Neural-network predictions (not first-principles results).

Crystal & Space group & System & Theory & Remark & Result \\
\hline
monoclinic Ag$_{2}$SiSe$_{3}$ & P2$_{1}$/c, monoclinic & substitutional phosphorus on the silicon site (P$_\text{Si}$), in the growth that favours it most & ML-r2SCAN with HSE06 band edges & further charges may be stable & formation energy (E$_{F}$ = E$_{g}$/2) 0.8 eV \\
junction between Ga$_{0.3125}$Al$_{0.6875}$P and InAs, coherently strained to (110)-oriented InP & - & - & ML-HSE06 + spin-orbit coupling & this method failed a lab check & conduction band offset of InAs with respect to Al$_{0.6875}$Ga$_{0.3125}$P -0.4 eV \\
Ir5Ni2 & R-3m & (0001) surface & ML-r²SCAN & - & γ$_{surf}$ 2.0 J m-2 \\
orthorhombic Ge$_{3}$N$_{4}$ (trigermanium tetranitride) & Cmmm, orthorhombic & - & ML-r2SCAN, quasi-harmonic to first order & - & r2SCAN-calculated average linear thermal expansivity at T = 300 K 6 ×10⁻⁶ K⁻¹ \\
Ta5V4Sn & P4/mmm & - & ML-r²SCAN & - & compression modulus 167 GPa \\
NaLi2Ni3Sn3 & R-3c & (01-12) surface & ML-r²SCAN & - & electron work function 3.3 eV \\
elemental bismuth-II & - & dilute-limit Zr incorporation & ML-r2SCAN+rVV10 & - & solution energy relative to the elemental solute 0.2 eV \\
GaAs0.125P0.875/In0.1875Al0.4375Ga0.375P on GaAs(110) & - & - & ML-HSE06 + spin-orbit coupling & this method failed a lab check & valence band offset of GaAs$_{0.125}$P$_{0.875}$ with respect to In$_{0.1875}$Al$_{0.4375}$Ga$_{0.375}$P 0.4 eV \\